ML-r²SCAN predicts that Sr₂Na₃SbO₆ [C2/m, No. 12] has a CBM effective mass of 0.41 m₀. ML-r²SCAN gives Mn₄Ba₇O₁₅ [P2₁/c, No. 14] a CBM effective mass of 17.7 m₀. ML-r2SCAN+U+rVV10 gives Al₃IBr₇ [Cm, No. 8] a CBM effective mass of 0.94 m₀. ML-r²SCAN gives NaTaN2 [R-3m] a CBM effective mass of 0.60 m₀. ML-r2SCAN, without spin-orbit coupling, over all directions predicts that Ga₃AlSr₆O₁₂ [Fmmm, No. 69] has a CBM effective mass of 0.41 m₀. ML-r²SCAN predicts that SiPCl [P3m1] has a CBM effective mass of 0.47 m₀. ML-r²SCAN predicts that Lu₂LaN₃ [P3̄m1, No. 164] has a CBM effective mass of 0.235 m₀. ML-r²SCAN gives RhNi₂Zr₂Sb [I4̄2d, No. 122] a CBM effective mass of 0.95 m₀. ML-r2SCAN+U+rVV10 gives Li2KMnCl6 [R-3] a CBM effective mass of 4.3 m₀. ML-r²SCAN predicts that MnNbLaO6 [P-31c] has a CBM effective mass of 5.6 m₀. ML-r2SCAN+rVV10 gives CaNbO4 [P-1] a CBM effective mass of 3.7 m₀. ML-r²SCAN predicts that VTaAc₆O₁₂ [Cm, No. 8] has a CBM effective mass of 1.98 m₀. ML-r2SCAN+rVV10 gives PdSeCl₂ [C2, No. 5] a CBM effective mass of 0.89 m₀. ML-r2SCAN+U gives Fe₃V₂O₁₁ [P6̄, No. 174] a CBM effective mass of 6.1 m₀. ML-r²SCAN gives Sr2MnN3 [P-1] a CBM effective mass of 2.25 m₀. ML-r²SCAN predicts that K₃Sb₇O₉S₃ [P6₃, No. 173] has a CBM effective mass of 1.39 m₀. ML-r2SCAN+rVV10 gives C₇H₆IBrO [P1̄, No. 2] a CBM effective mass of 4.2 m₀. ML-r2SCAN+rVV10 gives TaSb₄S₆Cl₅ [P1̄, No. 2] a CBM effective mass of 1.40 m₀. ML-r²SCAN gives AuPt₂Ti₂Sb [I4̄2d, No. 122] a CBM effective mass of 1.22 m₀. ML-r²SCAN predicts that Zn₂CuSeO₆ [C2/c, No. 15] has a CBM effective mass of 1.31 m₀. ML-r²SCAN gives Nb₂Ta₂MgNa₂O₈ [R3, No. 146] a CBM effective mass of 2.14 m₀. ML-r2SCAN+rVV10 predicts that Rb₂BaTe₂ [P1̄, No. 2] has a CBM effective mass of 0.40 m₀. ML-r2SCAN+rVV10 gives Cd₃Rb₂Br₈ [C2/m, No. 12] a CBM effective mass of 0.39 m₀. ML-HSE06 with spin-orbit coupling where it matters, over all directions predicts that YAcO₃ [P4₂/mmc, No. 131] has a CBM effective mass of 0.46 m₀.